Values estimated by a neural network (not first-principles results)

According to ML-HSE06, amorphous As0.68S0.23Se0.09 (remark: a learned potential made the glass) has an estimated E_gap (excl. tail states) of 1.98 eV.